{"formula": "Sr₄Mg₃Ir₂", "sg": "C2/m", "xc": "ML-r²SCAN", "plasma frequency [eV]": 2.69}
{"formula": "Rb3As2", "sg": "C2/c", "xc": "ML-r2SCAN+rVV10", "plasma frequency [eV]": 0.83}
{"formula": "Y4IrTe2S", "sg": "P2/m", "xc": "ML-r2SCAN+rVV10", "plasma frequency [eV]": 2.67}
{"formula": "Ca4YSe5", "sg": "I4/mmm", "xc": "ML-r2SCAN+rVV10", "plasma frequency [eV]": 2.59}
{"formula": "BaCoCu₂", "sg": "P222₁", "xc": "ML-r²SCAN", "plasma frequency [eV]": 2.61}
{"formula": "CuAuAl₂", "sg": "Pmm2", "xc": "ML-r²SCAN", "plasma frequency [eV]": 6.45}
{"formula": "Ba₃Mg₂Pt₃In", "sg": "P2₁/c", "xc": "ML-r²SCAN", "plasma frequency [eV]": 2.53}
{"formula": "AgSi", "sg": "Pm-3m", "xc": "ML-r2SCAN+rVV10, from the Fermi surface", "mean plasma frequency [eV]": 7.99}
{"formula": "Mg₁₃CoPt₃", "sg": "P3m1", "xc": "ML-r²SCAN", "plasma frequency [eV]": 3.87}
{"formula": "Ti2IrBe", "sg": "F-43m", "xc": "ML-r²SCAN", "plasma frequency [eV]": 3.41}
{"formula": "LaMgCuSn₂", "sg": "I-4m2", "xc": "ML-r²SCAN", "plasma frequency [eV]": 3.36}
{"formula": "ScNbC", "sg": "C2/m", "xc": "ML-r²SCAN", "plasma frequency [eV]": 3.27}
{"formula": "SrPdCuGa₂", "sg": "P4/nmm", "xc": "ML-r²SCAN", "plasma frequency [eV]": 5.10}
{"formula": "YCr₃P₆Ir₃", "sg": "P6₃/mmc", "xc": "ML-r²SCAN", "plasma frequency [eV]": 2.12}
{"formula": "Ca4PdIn", "sg": "C2/c", "xc": "ML-r²SCAN", "plasma frequency [eV]": 2.54}
{"formula": "Y2Rh5Cu2In", "sg": "P-6", "xc": "ML-r²SCAN", "plasma frequency [eV]": 3.00}
{"formula": "BaLa₂Al₂Ga₄Pd₉", "sg": "Cc", "xc": "ML-r²SCAN", "plasma frequency [eV]": 3.08}
{"formula": "Zr₃Ir₂N", "sg": "Immm", "xc": "ML-r²SCAN", "plasma energy in r2SCAN [eV]": 3.76}
{"formula": "Sr₂PdAgP₂", "sg": "P-6m2", "xc": "ML-r²SCAN", "plasma frequency [eV]": 3.64}
{"formula": "AlCe2Co", "sg": "Pnma", "xc": "ML-r²SCAN", "plasma frequency [eV]": 1.46}
{"formula": "Mg₄Pt₃In₂", "sg": "C2/m", "xc": "ML-r²SCAN", "plasma frequency [eV]": 5.68}
{"formula": "Pd₈Au₂In", "sg": "C2/m", "xc": "ML-r²SCAN", "plasma frequency [eV]": 4.19}
{"formula": "Co3CuAg12", "sg": "R-3m", "xc": "ML-r²SCAN", "plasma frequency [eV]": 5.42}
{"formula": "Cr₃Ga₂Si", "sg": "P-3m1", "xc": "ML-r²SCAN", "plasma frequency [eV]": 2.82}